Estimated by a model fitted to DFT

Formula	Space group	System	Theory	Remark	Result
Si2N2O	Cmc21	first-neighbour pair formed by a single O vacancy and the La-on-Si substitution	surrogate HSE06	shallow levels aren't counted	+1/-1 thermodynamic level (from VBM) 2.94 eV
sphalerite-type CdTe	-	substitutional Ti on the Cd site and one Na atom in place of a host Cd atom side by side	surrogate HSE06	shallow levels aren't counted	0/-1 charge-state transition energy above the VBM 1.13 eV